Learned estimates of DFT results for real and hypothetical materials:

Formula & Space group & Method & Mean lattice thermal conductivity with one isotope of each element at 300 K by the Boltzmann equation in r2SCAN [W/(m K)] \\
\hline
indium monoxide & #58 & ML-r2SCAN+rVV10 & 14 \\
Ag2Ga2TeSe3 & #5 & ML-r²SCAN & 0.7 \\